ML-r2SCAN+rVV10 gives monolayer PtS2 on Al(110) a unrelaxed work of separation of 1.0 J/m².

ML-r2SCAN+rVV10 gives PtTe/single-layer MoSSe (Se side down) a unrelaxed work of separation of 0.3 J/m².

ML-r2SCAN+rVV10 predicts that NiTe$_{2}$/single-layer MoTe$_{2}$ has a unrelaxed work of separation of 0.3 J/m².

ML-r2SCAN+rVV10 predicts that Bi(0001)/single-layer WS$_{2}$ has a unrelaxed work of separation of 0.3 J/m².

ML-r2SCAN+rVV10 predicts that NiTe$_{2}$/single-layer GeS has a unrelaxed work of separation of 0.4 J/m².

ML-r2SCAN+rVV10 gives Sn(101)/single-layer Sb$_{2}$Te$_{3}$ a unrelaxed work of separation of 0.4 J/m².

ML-r2SCAN+rVV10 gives Zn(10-10)/single-layer Sb$_{2}$Te$_{3}$ a unrelaxed work of separation of 0.4 J/m².

ML-r2SCAN+rVV10 predicts that NiAl(110)/single-layer arsenene has a unrelaxed work of separation of 1.1 J/m².

ML-r2SCAN+rVV10 gives Hf(0001)/single-layer WSSe (S side down) a unrelaxed work of separation of 2.7 J/m².

ML-r2SCAN+rVV10 predicts that Pd(110)/single-layer TiS$_{3}$ has a unrelaxed work of separation of 1.8 J/m².

ML-r2SCAN+rVV10 predicts that Mo(100)/single-layer PdSe$_{2}$ has a unrelaxed work of separation of 5.5 J/m².

ML-r2SCAN+rVV10 predicts that VN(100)/single-layer MoSSe (S side down) has a unrelaxed work of separation of 0.7 J/m².

ML-r2SCAN+rVV10 predicts that NbC(100)/single-layer HfS$_{2}$ has a unrelaxed work of separation of 0.9 J/m².

ML-r2SCAN+rVV10 predicts that ZrSiSe/single-layer h-BN has a unrelaxed work of separation of 0.3 J/m².

ML-r2SCAN+rVV10 predicts that Ni(100)/single-layer ZrS$_{2}$ has a unrelaxed work of separation of 2.1 J/m².

ML-r2SCAN+rVV10 gives monolayer ZrS3 on VS2 a unrelaxed work of separation of 0.3 J/m².

ML-r2SCAN+rVV10 predicts that monolayer ZrS3 on Al(111) has a unrelaxed work of separation of 0.4 J/m².

ML-r2SCAN+rVV10 predicts that monolayer PtSe2 on Pd(111) has a unrelaxed work of separation of 1.7 J/m².

ML-r2SCAN+rVV10 predicts that Sn(100)/single-layer PtTe$_{2}$ has a unrelaxed work of separation of 0.5 J/m².

ML-r2SCAN+rVV10 predicts that IrTe$_{2}$/single-layer WSe$_{2}$ has a unrelaxed work of separation of 0.3 J/m².

ML-r2SCAN+rVV10 predicts that monolayer antimonene on Ru(0001) has a unrelaxed work of separation of 1.9 J/m².

ML-r2SCAN+rVV10 gives Sb(01-12)/single-layer PdS$_{2}$ a unrelaxed work of separation of 0.4 J/m².

ML-r2SCAN+rVV10 predicts that monolayer α-In2Se3 (tetrahedral In down) on NiSi2(111) has a unrelaxed work of separation of 0.3 J/m².

ML-r2SCAN+rVV10 predicts that RuAl(110)/single-layer TiS$_{3}$ has a unrelaxed work of separation of 3.2 J/m².